Estimates, from a fitted model

Columns: ML-estimated elastic constant C12 [GPa]; ML-estimated enthalpy of formation [eV/atom]; ML-estimated compression modulus [GPa]; ML-estimated melting point [K]
PdNi0.85Sn0.15Ge = 129 -0.45 158 1190
O7Te2Ce2 = 39.8 -2.52 74 1563
Fe0.32Mn0.68 = 73 -0.05 134 1525
InCl3 [R-3, #148] = 9.1 -1.40 13.3 696
DyTl3Cd3Cl12 = 15.3 -1.52 21.0 723
LiCdF3 = 48.1 -2.69 69 1099
Hf0.85Y0.15O1.909 = 129 -3.85 186 2470
Cs2TiH6 = 9.1 -0.33 17.6 807
NiS13Te6 = 12.9 -0.06 21.3 607
MgH0.78F1.22 = 64 -2.54 80 1338
TaVMo = 175 -0.11 232 2438
Ni7Pt = 163 -0.06 199 1715
Fe0.48Ni0.52 = 109 -0.06 176 1699
Cd0.54Mg0.46O = 101 -2.13 147 2022
Au0.92Fe0.08 = 130 0.05 159 1147
Ru1.1Co2.9 = 166 0.04 211 1597
LaB2 = 50 -0.55 127 2166
TlBrO3 = 20.0 -0.34 26.1 598
Hf0.61V0.39 = 75 -0.05 105 1761
Ho6Zr6Rh4O27 = 124 -3.18 174 2211
Si0.8O0.2 = 49.8 -0.60 71 1247
MoNbPt = 191 -0.38 266 2152
Co0.9Al0.1 = 105 -0.12 175 1594
Cs2SeI6 = 10.0 -0.77 12.3 714